Properties predicted by machine learning for possibly hypothetical materials

formula & symmetry & system & theory & remark & result \\
\hline
LiFeGe$_{2}$ & Fm-3m & (100) slab & ML-r²SCAN & - & surface energy 0.6 J m-2 \\
Pnma CaTiO3(001) on R-3m Ba2PCl(0001) & - & - & ML-r²SCAN+rVV10 with HSE06 band edges & - & band offset VBM(CaTiO$_{3}$) − VBM(Ba$_{2}$PCl) -3.3 eV \\
Cu4HfO4 & I41/a & Mg on Cu's site & ML-HSE & further charges may be stable & (+1/0) level relative to the valence band maximum 2.0 eV \\
Ni$_{2}$Si (dinickel silicide) & P-3m1 & (11-20) slab & ML-r²SCAN & - & surface energy 1.7 J m-2 \\
amorphous As19Ge26Se35Te20 & - & - & ML-r²SCAN & a learned potential made the glass & static dielectric constant ε$_{0}$ 14 \\
Ca$_{3}$Y$_{3}$CuS$_{8}$ & Pnma & - & ML-r²SCAN & - & total (electronic + ionic) dielectric constant 14 \\
PtGe$_{2}$ (platinum digermanide) & Fm-3m & (111) slab & ML-r²SCAN & - & work function Φ 4.5 eV \\
BaMg$_{2}$I$_{6}$ & P-31m & - & ML-r²SCAN & - & enthalpy of formation -1.5 eV per atom \\